crystal  space group  method  result
rosiaite-type PbSb2O6(10-11) on an orthorhombic Sr3GeO(010) substrate  -  ML-r²SCAN+rVV10 with HSE06 band edges  valence offset (film less substrate) -2.96 eV
Ba2SrFe6Se8O4  Cm  ML-DFT-r2SCAN  mean lattice thermal conductivity with one isotope of each element at 300 K by the Boltzmann equation in r2SCAN 1.04 W/(m K)
Cd3AlAsSe2Te  Pmm2  ML-DFT-r2SCAN  electronic permittivity by r2SCAN 7.28
K7Mo3O13  R-3m  ML-r²SCAN+U  hole mass 18.2 m_e